The numbers that follow are not calculations or measurements: all are machine-learned estimates of what the specified method would give. Some random noise has been added.

Surrogate r2SCAN bulk-to-interface segregation energy for the Ta2Si/Si(001) interface with one Ge atom in place of a host Si atom (remark: an idealized interface): 0.3 eV.
Result for interstitial Nb at an interface site in the TaSi2/SiGe(110) stack (remark: an idealized interface), surrogate r2SCAN level, dopant segregation energy (best interface site relative to the semiconductor interior, negative if the interface is preferred): -3.1 eV.
The surrogate r2SCAN best-site segregation energy for the Ga-on-Si substitution at the plane of contact between Zr3Cu4Si2 and Si(110) (remark: an idealized interface) is -0.9 eV.
Turning to C at a site normally held by Si at the interface of Si(111) with an overlayer of Ga (remark: an idealized interface), the surrogate r2SCAN dopant segregation energy (positive if the dopant prefers the semiconductor interior to every interface site) amounts to -0.2 eV.
Surrogate r2SCAN | an extra Al atom between lattice sites placed at the Re-on-Si(111) interface (remark: an idealized interface) | interface segregation energy (referenced to the dopant inside the semiconductor, negative if the best interface site attracts it) | -0.9 eV
Entry for interstitial O at the interface that Si(001) forms with Cu (remark: an idealized interface): surrogate r2SCAN interface segregation energy = about -0.3 eV.
For reference, the surrogate r2SCAN interface segregation energy for the Ni interstitial at the Mo/Si(110) interface (remark: an idealized interface) is about -2.0 eV.
Density functional theory with surrogate r2SCAN puts the best-site segregation energy (interface minus semiconductor interior) for a substitutional Zn atom placed at the amorphous TiO2-on-Si(001) interface (remark: an idealized interface; a learned potential made the glass) at -0.9 eV.
Our surrogate r2SCAN estimate of the segregation energy (final minus initial energy as the dopant leaves the semiconductor interior for the best interface site) for an extra Ta atom between lattice sites in the interfacial region of Ca2In/Ge(110) (remark: an idealized interface) is -1.3 eV.
For an extra Sc atom between lattice sites at the RhGa/SiGe(110) interface (remark: an idealized interface), the segregation energy per dopant atom at the surrogate r2SCAN level of theory is -3.2 eV.
Within surrogate r2SCAN, the dopant segregation energy (positive if the dopant prefers the semiconductor interior to every interface site) for a single Ag interstitial at the WSi2/SiGe(001) interface (remark: an idealized interface) comes to about -2.25 eV.
